Learned estimates of DFT results (not simulated directly).

[ML-r2SCAN+rVV10] amorphous Si64B28Al8 oxide (remark: a learned potential made the glass): Young's modulus = 53 GPa